Learned estimates of DFT results for known or invented materials (not calculations)

K2ThBr5Cl (space group I4mm)
functional: ML-r2SCAN+rVV10
specific heat at constant volume at 298 K: 0.296 J g⁻¹ K⁻¹

C₁₀H₉Cl₂NO₃ (space group P1̄, No. 2)
functional: ML-r2SCAN+rVV10
specific heat at constant volume at 298 K: 0.954 J g⁻¹ K⁻¹

Sc₂O₂S (space group P3̄m1, No. 164)
functional: ML-r2SCAN
specific heat at constant volume at 298 K: 0.654 J g⁻¹ K⁻¹

Pb3HfTi2O9 (space group Pmm2)
functional: ML-r2SCAN
specific heat at constant volume at 298 K: 0.293 J g⁻¹ K⁻¹

Ca₄Na₃F₁₂ (space group Im3̄, No. 204)
functional: ML-r2SCAN
specific heat at constant volume at 298 K: 0.919 J g⁻¹ K⁻¹

Ni₇B₃ (space group P6₃mc, No. 186)
functional: ML-r2SCAN
specific heat at constant volume at 298 K: 0.456 J g⁻¹ K⁻¹

SnAs₂O₄ (space group Ama2, No. 40)
functional: ML-r2SCAN
specific heat at constant volume at 298 K: 0.419 J g⁻¹ K⁻¹

Cs₃AlTi₂O₇ (space group C2/c, No. 15)
functional: ML-r2SCAN
specific heat at constant volume at 298 K: 0.403 J g⁻¹ K⁻¹

Na3Bi2ScS6 (space group C2/m)
functional: ML-r2SCAN
specific heat at constant volume at 298 K: 0.387 J g⁻¹ K⁻¹

Si₇Sb₂As₂P₂O₇ (space group P2₁, No. 4)
functional: ML-r2SCAN+U
specific heat at constant volume at 298 K: 0.483 J g⁻¹ K⁻¹

Cu₅SnP (space group P4/mmm, No. 123)
functional: ML-r2SCAN+rVV10
specific heat at constant volume at 298 K: 0.353 J g⁻¹ K⁻¹

La₂BiTaO₇ (space group Pm, No. 6)
functional: ML-r2SCAN+rVV10
specific heat at constant volume at 298 K: 0.288 J g⁻¹ K⁻¹

IrGa₄ (space group Ccce, No. 68)
functional: ML-r2SCAN
specific heat at constant volume at 298 K: 0.254 J g⁻¹ K⁻¹

ZnSnSb₂ (space group R32, No. 155)
functional: ML-r2SCAN
specific heat at constant volume at 298 K: 0.225 J g⁻¹ K⁻¹

SrNiO₂ (space group Pmmn, No. 59)
functional: ML-r2SCAN+U
specific heat at constant volume at 298 K: 0.461 J g⁻¹ K⁻¹

LaTeO₄F (space group C2/m, No. 12)
functional: ML-r2SCAN
specific heat at constant volume at 298 K: 0.403 J g⁻¹ K⁻¹

Gd₂HfO₅ (space group Pnma, No. 62)
functional: ML-r2SCAN
specific heat at constant volume at 298 K: 0.279 J g⁻¹ K⁻¹

Zn₂GeTe₄ (space group I4̄2m, No. 121)
functional: ML-r2SCAN+rVV10
specific heat at constant volume at 298 K: 0.235 J g⁻¹ K⁻¹

RaNb2O3(PO4)2 (space group R-3c)
functional: ML-r2SCAN
specific heat at constant volume at 298 K: 0.420 J g⁻¹ K⁻¹

PrTl₂ (space group Cmmm, No. 65)
functional: ML-r2SCAN
specific heat at constant volume at 298 K: 0.136 J g⁻¹ K⁻¹

Ge₁₅Se₂ (space group P3̄m1, No. 164)
functional: ML-r2SCAN+rVV10
specific heat at constant volume at 298 K: 0.317 J g⁻¹ K⁻¹

YbDy₃Ru₄O₁₄ (space group I4/mmm, No. 139)
functional: ML-r2SCAN
specific heat at constant volume at 298 K: 0.322 J g⁻¹ K⁻¹

NaKO (space group I4/mmm)
functional: ML-r2SCAN+rVV10
specific heat at constant volume at 298 K: 0.860 J g⁻¹ K⁻¹

RbMgAuSe₂ (space group Cmme, No. 67)
functional: ML-r2SCAN+rVV10
specific heat at constant volume at 298 K: 0.257 J g⁻¹ K⁻¹